Calculated results with some random noise added

[approximate HSE06] wurtzite GaN in P63mc, Fe on Ga's site next to interstitial N: association energy for Fe_Ga⁰ + N_i⁺¹ ⇌ (Fe_Ga-N_i)⁺¹ (isolated defects minus complex) = 0.91 eV
[approximate HSE06] alpha-quartz silica in No. 154, nearest-neighbor Al_Si–F_O pair: trap level Et − Ev (0/−2) = 6.85 eV
[approximate HSE06] zinc blende gallium arsenide in No. 216, nearest-neighbor In_Ga–N_As pair: association energy for In_Ga⁰ + N_As⁰ ⇌ (In_Ga-N_As)⁰ (isolated defects minus complex) = 0.32 eV
[approximate HSE06] wurtzite beryllium oxide in No. 186, nearest-neighbor F_O–V_O pair (remark: F_O–v_O(-2) has rearranged away from the named sites): trap level Et − Ev (−1/−2) = 8.35 eV
[approximate HSE06] baddeleyite-type hafnium oxide, nearest-neighbor N_O–Y_Hf pair: trap level Et − Ev (+4/+3) = 0.61 eV
[approximate HSE06] ZnS (zinc sulfide) in No. 216, Sn diffusing interstitially, zinc-blende, +2 charge state (remark: In r2SCAN a form with the displaced host atom further from the guest, or the host further rearranged, lies up to 0.2 eV below the lowest compact form): migration barrier in all three dimensions = 0.41 eV
[approximate HSE06] InGaZnO4 (IGZO) in No. 10, nearest-neighbor Sn_Ga–W_In pair, an ordered alloy (remark: Sn_Ga–W_In(+4) can rearrange into a lower defect; Sn_Ga–W_In(+4) may not be converged; W_In(+3) may not be converged): association energy for Fermi energy at the valence band edge (isolated defects minus complex) = -0.87 eV
[approximate r2SCAN] MgO in Fm-3m, C migration by the vacancy mechanism, rock-salt, on O's site, paired with a vacancy of O, charge -2: migration barrier in all three dimensions = 4.94 eV
[approximate HSE06] monoclinic zirconia, nearest-neighbor Hf_Zr–La_Zr pair: association energy for Fermi energy at the conduction band edge (isolated defects minus complex) = -0.39 eV
[approximate HSE06] rutile tin dioxide in No. 136, nearest-neighbor Ga_Sn–Zn_Sn pair (remark: the host may rearrange around Ga_Sn–Zn_Sn(-1)): association energy for Ga_Sn⁻¹ + Zn_Sn⁰ ⇌ (Ga_Sn-Zn_Sn)⁻¹ (isolated defects minus complex) = 1.02 eV
[approximate HSE06] diamond cubic silicon, nearest-neighbor Sn_Si–H_i pair: association energy for neutral defects (isolated defects minus complex) = -0.9 eV
[approximate HSE06] cubic scandium oxide in No. 206, nearest-neighbor Si_Sc–Zr_Sc pair: association energy for Si_Sc⁻¹ + Zr_Sc⁻¹ ⇌ (Si_Sc-Zr_Sc)⁻² (isolated defects minus complex) = 0.24 eV
[approximate HSE06] hexagonal germanium dioxide, nearest-neighbor Y_Ge–H_i pair (remark: the host may rearrange around Y_Ge–H_i(+2)): trap level Et − Ev (+2/+1) = 1.06 eV
[approximate HSE06] beta-silicon nitride, nearest-neighbor C_N–O_N pair: trap level Et − Ev (+2/+1) = 0.45 eV
[approximate HSE06] α-alumina, nearest-neighbor Zn_Al–V_Al pair (remark: Zn_Al–v_Al(+2) can rearrange into a lower defect; Zn_Al–v_Al(+1) can rearrange into a lower defect; Zn_Al–v_Al can rearrange into a lower defect): trap level Et − Ev (+2/+1) = 0.41 eV
[approximate HSE06] ordered Hf0.5Zr0.5O2 in No. 7, nearest-neighbor Sc_Hf–Si_Hf pair, an ordered alloy (remark: the host may rearrange around Sc_Hf–Si_Hf(+1)): association energy for Sc_Hf⁰ + Si_Hf⁺¹ ⇌ (Sc_Hf-Si_Hf)⁺¹ (isolated defects minus complex) = -0.18 eV
[approximate HSE06] 2H-molybdenum disulfide in No. 194, nearest-neighbor O_S–Re_Mo pair (remark: the donor level of Re_Mo is probably too deep): association energy for Fermi energy at the valence band edge (isolated defects minus complex) = -0.42 eV
[approximate HSE06] cubic BAs in F-43m, vacancy of As next to a vacancy of B (remark: v_As–v_B can rearrange into a lower defect; v_As(0) can rearrange into a lower defect): association energy for neutral defects (isolated defects minus complex) = 2.14 eV
[approximate HSE06] cubic indium oxide, nearest-neighbor N_O–Si_In pair: association energy for N_O⁻¹ + Si_In⁺¹ ⇌ (N_O-Si_In)⁰ (isolated defects minus complex) = 0.29 eV
[approximate HSE06] zinc-blende InP in F-43m, Se on P's site next to a vacancy of In (remark: Se_P–v_In can rearrange into a lower defect; v_In can rearrange into a lower defect): association energy for Se_P⁺¹ + V_In⁻³ ⇌ (Se_P-V_In)⁻² (isolated defects minus complex) = 1.21 eV
[approximate r2SCAN] Y3Al5O12 in Ia-3d, Br migration by the interstitial mechanism, garnet, charge +1: migration barrier in all three dimensions = 1.05 eV
[approximate HSE06] rhombohedral LaAlO3 in R-3c, Hf on Al's site next to a vacancy of O: association energy for Hf_Al⁺¹ + V_O⁰ + e⁻ ⇌ (Hf_Al-V_O)⁰ (isolated defects minus complex) = 0.44 eV
[approximate HSE06] w-aluminum nitride, nearest-neighbor Li_Al–H_i pair: trap level Et − Ev (0/−1) = 1.14 eV
[approximate HSE06] monoclinic gallium oxide, nearest-neighbor Fe_Ga–Si_Ga pair: trap level Et − Ev (+2/+1) = 0.38 eV